Estimates from a network trained on simulations.

| crystal | space group | theory | interband ε2 at 0.75 eV |
|---|---|---|---|
| Zr10SiBi6 | P-31m | ML-r²SCAN | 44.0 |
| NdMnV | P4/nmm | ML-r²SCAN | 46.0 |